| Formula | Space group | Case | Functional | Remark | Result |
|---|---|---|---|---|---|
| GaAgPd2 | #139 | - | ML-DFT-r2SCAN | - | shear modulus 44.0 GPa |
| Zr(0001) on corundum-type Al2O3(11−20) | - | - | ML-r2SCAN+rVV10 | this method failed a lab check | interface separation energy 2.41 J m-2 |
| glassy S0.54Bi0.35Sr0.11 | - | - | ML-r2SCAN+rVV10 | a learned potential made the glass | Young's modulus E 26.8 GPa |
| film of hexagonal CdS(11-20) on monoclinic BiVO4(11-1) | - | - | ML-r2SCAN+rVV10 | this method failed a lab check | work of separation per unit area 0.47 J m-2 |
| glassy Ga0.81Zr0.19O1.59 | - | - | ML-DFT-r2SCAN | a learned potential made the glass | zero-frequency dielectric constant 13.3 |
| KTaxNb1−xO3 (x = 0.25)/KxNa1−xNbO3 (x = 0.5) (substrate: PbHf0.5Ge0.5O3(001)) | - | - | an ML model of a dielectric-dependent hybrid+SOC | this method failed a lab check | VBM of KTa0.25Nb0.75O3 relative to K0.5Na0.5NbO3 -0.02 eV |
| LaYRh6B4 | Pmmm | (101) surface | ML-r2SCAN+rVV10 | - | surface energy σ 2.14 J m-2 |
| Mg3Cr on amorphous HfSiO4 | - | - | ML-DFT-r2SCAN | a learned potential made the glass | W_sep (unrelaxed) 1.40 J m-2 |
| rhombohedral RbLaO2(0001)/B1 LiF(100) heterojunction | - | - | ML-r2SCAN+rVV10 with HSE06 band edges | - | VBM of RbLaO2 relative to LiF 6.82 eV |
| GaAs/ZnxMg1−xS (x = 0.1875) (substrate: GaAs(001)) | - | - | ML-HSE06+SOC | this method failed a lab check | CBM of Zn0.1875Mg0.8125S relative to GaAs 0.43 eV |
| film of orthorhombic Ni3B(011) on A15 W(100) | - | - | ML-r2SCAN+rVV10 | this method failed a lab check | work of separation per unit area 5.84 J m-2 |
| manganese (Mn) | #217 | dilute-limit Ga incorporation | ML-DFT-r2SCAN | - | heat of solution ΔH_sol from the pure element -0.76 eV |
| SnV4O9 | P4/n | (100) surface | ML-r2SCAN+U+rVV10 | - | ionisation energy 5.86 eV |
| Zn2CuSr2 (131) | #12 | - | an ML model of the study of adsorption in HSE06 (starting from r2SCAN's structures) | - | ΔE_ads(H2O) at the HSE06 level -0.67 eV |
| Al2Ag2Th | #129 | - | ML-PBEsol+SOC | - | electrical resistivity at 300 K 23.4 μΩ·cm |
| tetragonal WSi2(001)/orthorhombic LiC(011) Schottky contact | - | - | ML-r2SCAN+rVV10 with HSE06 band edges | this method failed a lab check | electron barrier height 1.00 eV |